# A fitted model's guesses for known or invented materials

At the ML-r2SCAN level, orthorhombic LaZr2Ge4 (space group Immm) shows an elastic constant C66 of 72 GPa.

According to ML-r2SCAN, monoclinic Ca2ScVO6 (space group P21/c) has an elastic constant C66 of 104 GPa.